crystal; space group; theory; free-carrier plasma frequency [eV]
Zr2ScNi2Ag3Pt; R3m; ML-r2SCAN; 3.29